# Values estimated by a neural network for known or invented materials

compound, space group, method, hyperbolic window width [eV]
C2 Mo1 W1, I-4m2, ML-r2SCAN meta-GGA, 0.000
YPtAs3, I4mm, ML-r2SCAN meta-GGA, 0.001
Sr4Cu3Si, Pmm2, ML-r2SCAN meta-GGA, 0.000
Ba6 La3 Pd2 Sr4, C2/m, ML-r2SCAN meta-GGA, 0.000
Ta4Sn3Ru4Se8O8, Imma, ML-r2SCAN+rVV10, 0.192
As1 Mn3 Sc2 Y6, C2/m, ML-r2SCAN+rVV10, 0.000
Mg3MnIn3Co14Ni, I4/mmm, ML-r2SCAN meta-GGA, 0.000
Au5 Ba1 La4, P4/mmm, ML-r2SCAN meta-GGA, 0.000
Al1 B8 La1 V2, P6/mmm, ML-r2SCAN meta-GGA, 0.000
In4 Na1 Pd3 Sr2, P2, ML-r2SCAN meta-GGA, 0.000
YGa3Pt, Immm, ML-r2SCAN meta-GGA, 0.000
Ni1 S6 Ti3, P31m, ML-r2SCAN+rVV10, 0.000
C1 Mn1 P4, C2/m, ML-r2SCAN meta-GGA, 0.000
Ge4 Ir3 Mn9 Ta8, R-3c, ML-r2SCAN meta-GGA, 0.000
Ag1 Al7, R-3m, ML-r2SCAN meta-GGA, 0.000
Ho1 Ir2 Zn3, Cmcm, ML-r2SCAN meta-GGA, 0.000